ML estimates for possibly hypothetical materials:

With ML-r2SCAN+rVV10, we obtain for Ba3YInS6 (R-3c) a bulk modulus (K) of 55 GPa.

With ML-r2SCAN+rVV10, we obtain for the Cd(0001)/PtCoO2(01−12) (delafossite type) interface an interlayer distance at the interface of 1.98 Å.

With ML-r2SCAN+rVV10 and r2SCAN, we obtain for AgAl5S4Se4 (P-42m) a longitudinal g_max of 40 mV m/N.

With ML-r2SCAN+U shifted to the HSE06 gap, we obtain for Sr2TaWO6 (Fm-3m) a limiting efficiency of a 0.5-micrometre-thick solar cell based on the direct absorption spectrum of 5.8 %.

Calculations on BiY15O24 (C2) with ML-r2SCAN and HSE06 yield a max. shear d coefficient of 1.61 pC/N.

Calculations on Ge10H12F2O4 (P2_1/c) with ML-r2SCAN+rVV10 yield a me* along c of 1.19 m₀.

With ML-r²SCAN, we obtain for CoRuTe4 (P2_1/c) a bulk resistivity × electron mean free path of 54.7 ×10⁻¹⁶ Ω m².

With ML-r²SCAN, we obtain for Er4SiGeIr2 (Cm) an Im ε_inter at ħω = 5 eV of 8.34.

With ML-r²SCAN, we obtain for ordered Cd0.5Zn0.5O (R-3m) (at 300 K) a median MFP of heat-carrying phonons of 13.3 nm.

Calculations on CaHf2Zr2O9 (I-4m2) with ML-r²SCAN yield a F_vib(1000 K) of -227 meV atom⁻¹.

With ML-r²SCAN, we obtain for PrOBr (I-42m) (at 300 K) a κL,c of 1.73 W m⁻¹ K⁻¹.

With ML-r2SCAN+U, we obtain for NaNpO2(AsO4) (Pmn21) an energy separation to the next conduction band of the same spin of 0.01 eV.